This document contains no calculations or measurements, only machine-learned estimates of what each named method would give. Some random noise has been added.

ML-HSE06 hybrid DFT puts the binding energy Eb (energy cost of separating the pair) for neutral defects for the Au–Si complex (Au_i–Si_Zn) in ZnSe at about 1.4 eV.
The ML-r2SCAN meta-GGA value of the relaxed work of separation (impurity left on the energetically preferred surface) for a film of Bi(0001) on B-terminated HfB2(0001) with 7.2e14 atoms/cm² of B at the interface (remark: not checked against measurements) is about 0.3 J/m^2.
ML-r2SCAN meta-GGA puts the dopant segregation energy (best interface site relative to the semiconductor interior, negative if the interface is preferred) for the Sb_Si substitutional defect at the Si(110) face beneath a layer of NbH2 (remark: an idealized interface) at about -1.0 eV.
The ML-HSE06 hybrid DFT functional places the binding energy (positive if they attract) (between neutral defects) for the $\mathrm{Be_{Ge}}$–$\mathrm{Sn_{Ge}}$ pair in zinc blende Si$_{0.5}$Ge$_{0.5}$ (ordered alloy) at about 0.25 eV.
Based on ML-HSE06 hybrid DFT, the Eb (energy released on pairing) for neutral pair from neutral constituents for a zinc interstitial next to a titanium interstitial in cubic In2O3 is estimated at 0.0 eV.
In the ML-HSE06 hybrid DFT description of a Ba–Bi defect pair (Ba_Sn–Bi_O) in α-SnO, the binding energy (positive if they attract) (between neutral defects) is about -0.20 eV.
This section concerns the N4V cluster in Ge after capturing one Pt atom in an interstitial position (remark: all defects neutral), whose interstitial-to-cluster binding energy in ML-HSE06 hybrid DFT is 0.9 eV.
Checked the ML-r2SCAN meta-GGA relaxed film-substrate work of separation for the Ta(110)-on-Sc2O3(110) interface carrying C at an areal density of 10.3 nm^-2 (remark: not checked against measurements) and got about 0.6 J/m^2.
Within ML-HSE06 hybrid DFT, the total cluster binding energy for the dopant-decorated vacancy Se2Be2V in diamond cubic Si (Fd-3m, No. 227) (remark: all defects neutral) comes to 8.9 eV.
With exchange and correlation described by ML-r2SCAN meta-GGA, the relaxed separation work (lower of the values for leaving the impurity on the film or on the substrate) for Au(001) on IrSi(011) with H at an areal density of 9.4 nm^-2 where the two meet (remark: not checked against measurements) is 0.97 J/m^2.
For substitutional Ga on the Si site at the interface of La on Si(001) (remark: an idealized interface), the solute segregation energy (energy with the dopant at its preferred interface site less that with it in the semiconductor) expected from ML-r2SCAN meta-GGA is -1.5 eV.
The complex binding energy (neutral defects, energy cost of separating the pair) for phosphorus substituting for oxygen neighboring fluorine substituting for oxygen in cuprite (Cu2O), according to ML-HSE06 hybrid DFT, is 2.14 eV.
In the ML-HSE06 hybrid DFT description of Be replacing Mg paired with H replacing O in magnesium oxide, the association energy for neutral pair from neutral constituents (positive = bound) is 0.60 eV.
